Machine-learned estimates follow: all values approximate what the named method would give, and none is a calculation or measurement. Some random noise has been added.

Within ML-r2SCAN, the segregation energy (final minus initial energy as the dopant leaves the semiconductor interior for the best interface site) for the Ti3Rh5/Ge(001) heterointerface hosting Si substituting for Ge (remark: an idealized interface) comes to about -0.2 eV.
The ML-r2SCAN data give the bulk-to-interface transfer energy (dopant energy at the best interface site minus that in the semiconductor) for a substitutional Be atom located at the Si(110)/VN boundary (remark: an idealized interface) as -2.5 eV.
With ML-r2SCAN, the segregation energy for Be substituting for Si at the Yb/Si(001) interface (remark: an idealized interface) is -1.75 eV.
In this work, the interface segregation energy for the GdSi2/Si(110) interface with the Cu_i defect (remark: an idealized interface) at the ML-r2SCAN level is about -1.5 eV.
When B on a host lattice site at the interface of Sn on SiGe(110) (remark: an idealized interface) is treated with ML-r2SCAN, the segregation energy per atom (most stable interface position minus a position inside the semiconductor) is -0.8 eV.
What does ML-r2SCAN give for the solute segregation energy (energy with the dopant at its preferred interface site less that with it in the semiconductor) of a substitutional Sn atom at the interface of WGe2 on Si(111) (remark: an idealized interface)? -0.5 eV.
The entry for an extra N atom between lattice sites at the interface of SiGe(110) with an overlayer of Cd (hcp) (remark: an idealized interface) records the ML-r2SCAN minimum segregation energy (interface minus semiconductor interior, at the most favourable site) as -1.3 eV.
In the ML-r2SCAN description of an extra W atom between lattice sites at the SiGe(001) face beneath a layer of RhSi (FeSi type) (remark: an idealized interface), the energy of segregation (dopant at the optimal interface site minus dopant in the semiconductor) is -2.8 eV.
Result for Sb on a host lattice site at the interface between PtZn and SiGe(110) (remark: an idealized interface), ML-r2SCAN level, segregation energy (best interface site versus semiconductor bulk, negative values favour pile-up): about -0.58 eV.
Checked the ML-r2SCAN dopant segregation energy (positive if the dopant prefers the semiconductor interior to every interface site) for the Zn_i defect at the junction of Nb3Ir (relaxed from COD 4124664) and Si(111) (remark: an idealized interface) and got about -1.7 eV.
For Pd at an interstitial site sitting between the Ca (fcc) film and the Si(110) surface (remark: an idealized interface), the ML-r2SCAN solute segregation energy (energy with the dopant at its preferred interface site less that with it in the semiconductor) is about -2.38 eV.
